LiB22N22 (P-1, No. 2) by ML-r2SCAN+rVV10 -> bulk modulus 146 GPa
Nb4SnRb2B8O24 (P1, No. 1), (001) facet, from the bulk band edges by ML-r²SCAN -> ionization energy 5.39 eV
K3Li3Ag2Mo4O16 (P-3m1) by ML-HSE -> predicted band gap 4.64 eV
V2Sr2O7 (P-1, No. 2) by ML-HSE -> electronic permittivity 3.34
P6/mmm SrAg5(0001) on P2/c Lu2WO6(001) by ML-r2SCAN+rVV10 with HSE06 band edges (remark: this method failed a lab check) -> electron barrier 0.61 eV
In0.3125Ga0.6875As0.4375P0.5625–Al0.625Ga0.375As0.5625Sb0.4375 heterointerface grown on InAs(001) by ML-HSE06 + SOC (remark: this method failed a lab check) -> hole barrier from the first layer into the second -0.02 eV
KZnSb (Pc) by ML-r2SCAN+rVV10 -> mean lattice thermal conductivity with one isotope of each element at 300 K by the Boltzmann equation in r2SCAN 1.63 W/(m K)
F-43m BeS(111)B on P-3m1 Ba5Nb4O15(0001) by ML-r2SCAN+rVV10 with HSE06 band edges -> valence offset (film less substrate) 2.40 eV
fluorite-type SrF2(111)/Cd(0001) interface by ML-r2SCAN+rVV10 (remark: this method failed a lab check) -> work of separation 0.35 J/m²
C5H8N2 (P21/c, No. 14) by ML-r2SCAN+rVV10 -> predicted band gap 4.36 eV
Cd2Sb2O7 (I41, No. 80) by ML-r2SCAN+rVV10 -> bulk modulus 171 GPa
Fddd Sc2S3(001) on Pnma Bi2S3(100) by ML-r2SCAN+rVV10 (remark: this method failed a lab check) -> work of separation 0.46 J/m²